Rough figures, taken from calculations and perturbed at random.

Approximate r2SCAN+rVV10 puts the ideal work of separation (unrelaxed) for ML GaS on a Rh(111) electrode at 1.13 J m-2.
With the approximate r2SCAN+rVV10 functional, the ideal work of separation (unrelaxed) for ML GaS on a NiTe₂ electrode works out to 0.21 J m-2.
Our approximate r2SCAN+rVV10 estimate of the ideal work of separation (unrelaxed) for ML GaSe on a Ti(0001) electrode (remark: the sheet didn't stay whole) is 4.7 J m-2.
For the Mo₃Sc/a-ZrO₂ interface (remark: a learned potential made the glass), approximate r2SCAN gives the work of separation W_sep without relaxation as 3.6 J m-2.
